Estimated by a model fitted to DFT

| Compound | Space group | System | Functional | Remark | Result |
|---|---|---|---|---|---|
| beta-Si3N4 | P63/m | complex of a C atom occupying a Si site and Nb in place of one Si atom | ML-estimated HSE06 | - | binding energy of the complex formed via C_Si(-2) + Nb_Si(0) → C_Si–Nb_Si(-2) 1.95 eV |
| α-quartz SiO2 | - | Cu_i interstitial beside an extra, interstitial Cu atom | estimated HSE06 | shallow levels aren't counted | transition level above valence band (+3/+2) 0.9 eV |
| zinc-blende ZnS | - | C interstitial beside C at a S site | estimated HSE06 | - | binding energy (positive if they attract) (between neutral defects) 4.07 eV |
| MgO | Fm-3m | Ni interstitial and Y at a site normally held by Mg on neighbouring sites | ML-HSE06 | - | binding energy (positive if they attract) (Y_Mg(+1) + Ni_i(+2) → Y_Mg–Ni_i(+3)) -1 eV |